# Machine-learning estimates for real and hypothetical materials (not simulated directly)

Calculations on the (111) surface plane of TeAs₂HOsPd₇ (Fm3̄m) with ML-DFT-r2SCAN yield a workfunction of 4.9 eV.
With ML-DFT-r2SCAN, we obtain for the (100) surface plane of Cu₈Ga₇PO₁₆ (C2/m) an E_vac − E_VBM of 4.8 eV.
With ML-r²SCAN with hybrid band edges, we obtain for a WS₂ monolayer channel with an Al₀.₅Mg₀.₅O₀.₇₆N₀.₃₃ dielectric (remark: a learned potential made the glass; this method failed a lab check) an electron tunneling barrier of 2.1 eV.
Calculations on an amorphous SiO₂–HfO₂ dielectric stack incorporating a layer of Nd–Ge–O with cation fractions of 75% Nd and 25% Ge with ML-DFT-r2SCAN (remark: a learned potential made the glass; this method failed a lab check; the HfO2 is largely crystalline) yield a ΔVT of -0.46 V.
With ML-r²SCAN+rVV10 with HSE06 band edges, we obtain for Te vacancy in Sc2TeSe2 (I41md) (remark: further charges may be stable) an E(0/1−) - E_VBM of 1.4 eV.
With ML-r²SCAN+rVV10, we obtain for ZrS₂ monolayer on a NiSi₂(111) electrode a Wad (unrelaxed) of 0.7 J m-2.
With ML-r²SCAN with hybrid band edges, we obtain for a MoTe₂ monolayer channel with a Ti₀.₂Zr₀.₈O₂ dielectric (remark: a learned potential made the glass; this method failed a lab check) an electron tunneling barrier of 0.9 eV.
Calculations on the (110) surface of PaHf2 (Cmcm) with ML-r²SCAN+rVV10 yield a workfunction of 3.6 eV.
With ML-r²SCAN+rVV10 with HSE06 band edges, we obtain for O on Sb's site in AsSb3O6 (Cm) (in the growth that favours it most) (remark: further charges may be stable) an energy of defect formation with the Fermi level at the gap centre of 3.0 eV.
Calculations on the (301) surface of Sc3Te (Pnma) with ML-DFT-r2SCAN yield a workfunction of 3.3 eV.
With ML-DFT-HSE06, we obtain for BaFe₃GePd (C2/m) a predicted energy band gap of 0.0 eV.
Calculations on the interface of KTaO₃ with BaTi₀.₅Hf₀.₅O₃, (001) orientation, at the in-plane lattice constant of NdGaO₃ with an ML model of a dielectric-dependent hybrid+SOC (remark: this method failed a lab check) yield a conduction band lineup (BaHf₀.₅Ti₀.₅O₃ measured from KTaO₃) of 0.6 eV.